Task: estimate the ML-r2SCAN+rVV10 with HSE06 band edges result for lanthanum hafnate (110) [Fd-3m] deposited on molybdenum ditelluride (0001) [P6$_{3}$/mmc].
Answer: ΔE$_{v}$ (La$_{2}$Hf$_{2}$O$_{7}$ relative to MoTe$_{2}$) -1.58 eV